Calculated results with some random noise added

[approximate DFT-HSE06] C in Fd-3m, P on C's site next to P on C's site (remark: P_C–P_C(-1) has rearranged away from the named sites; the host may rearrange around P_C–P_C(-1); P_C–P_C(-2) has rearranged away from the named sites; the host may rearrange around P_C–P_C(-2)): (-/2-) charge transition level above the VBM = 4.68 eV
[approximate DFT-HSE06] alpha-alumina in #167, substitutional Ga on the Al site neighboring substitutional N on the O site (Ga_{Al}–N_{O}) (remark: Ga_Al–N_O(+4) may not be converged): (4+/3+) charge transition level above the VBM = 0.29 eV
[approximate DFT-HSE06] 4H-silicon carbide, Si-on-C antisite defect neighboring F at an interstitial site (Si_{C}–F_{i}): (3+/+) charge transition level above the VBM = 0.71 eV